Estimates from a network trained on simulations for possibly hypothetical materials (not simulated directly)

* Zn7Ge9Sb16 in P-4: ML-DFT (r2SCAN) states at Fermi level 0.045 per eV per atom
* Mg$_{3}$RuPd$_{2}$In$_{3}$ in P-62m, No. 189: ML-DFT (r2SCAN) states at Fermi level 0.38 per eV per atom
* K$_{2}$Zn$_{3}$Bi$_{3}$ in P6$_{3}$/mcm, No. 193: ML-r²SCAN+rVV10 states at Fermi level 0.23 per eV per atom
* ScPdAuSn in F-43m, No. 216: ML-DFT (r2SCAN) states at Fermi level 0.38 per eV per atom